# Values estimated by a neural network (not first-principles results)

With ML-r2SCAN, we obtain for Ag3PO4 in P-3m1, No. 164 a formation enthalpy of -1.21 eV/atom.